# Machine-learning estimates for possibly hypothetical materials (not calculations)

Calculations on GaCr2C (space group P63/mmc) with ML-r2SCAN, quasi-harmonic to first order yield a r²SCAN orientation-averaged coefficient of linear thermal expansion at 300 K of 9.5 ppm/°C.
With ML-r²SCAN, we obtain for a neutral N vacancy in Mg3MoN4 (space group Pmn21) (N-rich) an E_form of 3.87 eV.